Estimates from a network trained on simulations for known or invented materials (not first-principles results):

With ML-r²SCAN with hybrid band edges, we obtain for amorphous HoScO3 on InP (remark: a learned potential made the glass; this method failed a lab check; 4f levels left out) a CBO (HoScO₃ − InP) of 2.52 eV. With ML-r²SCAN with hybrid band edges, we obtain for the a-Sc₀.₉Ga₀.₁O₁.₅–1L-MoS₂ interface (remark: a learned potential made the glass; this method failed a lab check) a CBO (Sc₀.₉Ga₀.₁O₁.₅ − MoS₂) of 2.71 eV.